These calculated values have been blurred a little, so none is exact

- baddeleyite-type hafnium dioxide, yttrium dopant on a hafnium site next to the copper interstitial (Y_Hf–Cu_i): approximate HSE06 pairing energy (Y_Hf^-1 + Cu_i^+2 → (Y_Hf–Cu_i)^+1, positive if bound) 1.14 eV